Surrogate-model predictions

Calculations on Cmc2_1 BaMgF4(010) covered by I-42d CuInS2(101) with estimated r2SCAN+rVV10 yield an ideal work of separation (W_sep) of 0.31 J/m².
Calculations on Fm-3m Au(100) covered by Cmcm CaTi2O4(010) with estimated r2SCAN+rVV10 yield an ideal work of separation (W_sep) of 2.07 J/m².
Calculations on Pnma NiSi(011) on Im-3m Li(100) with estimated r2SCAN+rVV10 yield an ideal work of separation (W_sep) of 2.48 J/m².
Calculations on Fd-3m LiGa(110) covered by Fm-3m Co2FeSi(110) with estimated r2SCAN+rVV10 yield an ideal work of separation (W_sep) of 2.65 J/m².
With estimated r2SCAN+rVV10, we obtain for P4_2/m PdS(101) covered by I4/mmm MoSi2(001) (remark: this method failed a lab check: work of separation) an ideal work of separation (W_sep) of 2.07 J/m².
With estimated r2SCAN+rVV10, we obtain for I4/mmm Pt2Si(101) on P21/m ZrTe3(10-1) an ideal work of separation (W_sep) of 1.26 J/m².
Calculations on Pmmn Ag3Sn(001) covered by P6_3/mmc Mg(10-10) with estimated r2SCAN+rVV10 yield an ideal work of separation (W_sep) of 1.51 J/m².
Calculations on F-43m TiPtGe(100) covered by P4/mmm MnPd(001) with estimated r2SCAN+rVV10 (remark: this method failed a lab check: work of separation) yield an ideal work of separation (W_sep) of 2.9 J/m².
With estimated r2SCAN+rVV10, we obtain for the Pb(111)/4H-type SiC(10−10) interface (remark: this method failed its lab check) a separation work of 1.85 J/m².
Calculations on Fm-3m Au(111) on Pm-3m PrHg(110) with estimated r2SCAN+rVV10 yield an ideal work of separation (W_sep) of 2.41 J/m².
Calculations on P2_1/m V2O5(001) covered by P6_3/mmc Re(0001) with estimated r2SCAN+rVV10 (remark: this method failed a lab check: work of separation) yield an ideal work of separation (W_sep) of 1.71 J/m².
Calculations on P6_222 TaGe2(10-10) covered by Fm-3m Co(100) with estimated r2SCAN+rVV10 yield an ideal work of separation (W_sep) of 3.74 J/m².